Surrogate-model predictions

compound; symmetry; case; theory; remark; result
beta-Ga2O3; C2/m; Ti on Ga's site next to Ti on Ga's site; ML-HSE06; -; complex binding energy (isolated defects minus complex) for Fermi energy at the conduction band edge 0 eV
alpha-aluminum(III) oxide; R-3c; (O(i) + Va(Al)) complex; ML-predicted HSE06; shallow levels aren't counted; ε(+3/+2) − Ev 0.22 eV
diamond cubic Si; Fd-3m; B on Si's site next to interstitial Be; surrogate HSE06; shallow levels aren't counted; ε(0/-1) − Ev 0.96 eV
zinc-blende boron nitride; -; (Co(i) + Va(N)) complex; ML-HSE06; -; complex binding energy (isolated defects minus complex) for (Va(N)–Co(i)) (q = -2) formed from Va(N) (q = -1) + Co(i) (q = -1) 4.12 eV